# Approximate values from a learned model for known or invented materials (not calculations)

compound, space group, method, electron band mass [m₀]
Ba2Bi2S5, P-3m1, ML-r2SCAN+rVV10, 0.34